Approximate values from a learned model for real and hypothetical materials.

Hf2TeS6 (C2/m), substitutional Sc impurity at the Hf site (Sc_Hf) by ML-HSE06 (remark: further charges may be stable) => (-/0) defect level above the top of the valence band 0.0 eV
CoP3 (cobalt triphosphide) (Im-3), substitutional Se impurity at the P site (Se_P) by ML-r2SCAN with HSE06 band edges (remark: further charges may be stable) => (-/0) defect level above the top of the valence band 0.1 eV
Ba5Se4S (Immm), N on S's site by ML-r2SCAN+rVV10 with HSE06 band edges (remark: further charges may be stable) => (-/0) defect level above the top of the valence band 1.8 eV
Al2O3 (aluminum oxide) (Pbcn), substitutional Be impurity at the Al site (Be_Al) by ML-r2SCAN with HSE06 band edges (remark: further charges may be stable) => (-/0) defect level above the top of the valence band 2.0 eV
Zn2TeSe (I-42d), Te vacancy by ML-r2SCAN+rVV10 with HSE06 band edges (remark: further charges may be stable) => (-/0) defect level above the top of the valence band 1.7 eV
CuSCN (R3m), interstitial H by ML-r2SCAN with HSE06 band edges (remark: further charges may be stable) => (-/0) defect level above the top of the valence band 1.1 eV
LiC2O2 (C2/m), substitutional Cl impurity at the O site (Cl_O) by ML-DD-RSH-CAM (remark: further charges may be stable) => (-/0) defect level above the top of the valence band 4.4 eV
Ga2SiSe (I-42d), substitutional Ru impurity at the Ga site (Ru_Ga) by ML-HSE06 (remark: further charges may be stable) => (-/0) defect level above the top of the valence band 1.1 eV
SiP2O7 (silicon pyrophosphate) (P6_3/m), substitutional vanadium impurity at the Si site by ML-DD-RSH-CAM (remark: further charges may be stable) => (-/0) defect level above the top of the valence band 4.5 eV
rocksaline WMgN2, vacant N site (Vac_N) by ML-DD-RSH-CAM (remark: further charges may be stable) => (-/0) defect level above the top of the valence band 0.7 eV
ScY3O6 (Cmc2_1), substitutional N impurity at the O site (N_O) by ML-r2SCAN with HSE06 band edges (remark: further charges may be stable) => (-/0) defect level above the top of the valence band 2.0 eV
Mg2BaP2 (P-3m1), substitutional Pm impurity at the Mg site (Pm_Mg) by ML-r2SCAN+rVV10 with HSE06 band edges (remark: further charges may be stable; 4f levels left out) => (-/0) defect level above the top of the valence band 2.0 eV
Ga2Be3P4 (C2/c), vacant P site (Vac_P) by ML-HSE06 (remark: further charges may be stable) => (-/0) defect level above the top of the valence band 1.0 eV
K2TaGeSbPdO10 (Pna2_1), vacant O site (Vac_O) by ML-DD-RSH-CAM (remark: further charges may be stable) => (-/0) defect level above the top of the valence band 3.5 eV
Pa3Rh3Sb4 (I-43d), Mn on Sb's site by ML-r2SCAN with HSE06 band edges (remark: further charges may be stable) => (-/0) defect level above the top of the valence band 0.2 eV